Properties predicted by machine learning for real and hypothetical materials (not calculations).

## B4 Cr3 Ga1 O12 (R32)
ML-r2SCAN+U and HSE06 results
frequency of the strongest IR mode: 1226 cm^-1

## MgCrSeF5 (P-1)
ML-r2SCAN+U and HSE06 results
frequency of the strongest IR mode: 482 cm^-1

## strontium aluminum thorium oxide (SrAl₂ThO₆) (Cmcm)
ML-r2SCAN results
frequency of the strongest IR mode: 371 cm^-1

## Ge1 Hf1 O6 Sn1 (C222₁)
ML-r2SCAN results
frequency of the strongest IR mode: 434 cm^-1

## lanthanum yttrium scandium oxide (La₃YSc₄O₁₂) (Pm)
ML-r2SCAN results
frequency of the strongest IR mode: 289 cm^-1

## Gd2 O7 Si2 (P1)
ML-r2SCAN and HSE06 results
frequency of the strongest IR mode: 902 cm^-1

## C₁₆H₂₀CaO₁₂P₂ (P1̄)
ML-r2SCAN+rVV10 and HSE06 results
frequency of the strongest IR mode: 2948 cm^-1

## aluminum molybdenum oxide (AlMoO₃) (P3̄1m)
ML-r2SCAN results
frequency of the strongest IR mode: 522 cm^-1

## Al4SnSb2Te (P-42m)
ML-r2SCAN+rVV10 and r2SCAN results
frequency of the strongest IR mode: 301 cm^-1

## silver scandium zirconium sulfide (AgScZrS₄) (Imma)
ML-r2SCAN results
frequency of the strongest IR mode: 198 cm^-1

## As1 Ba4 In3 Se6 (C2/m)
ML-r2SCAN+rVV10 and r2SCAN results
frequency of the strongest IR mode: 150 cm^-1

## BaAgBiSe3 (P21/m)
ML-r2SCAN+rVV10 and r2SCAN results
frequency of the strongest IR mode: 87 cm^-1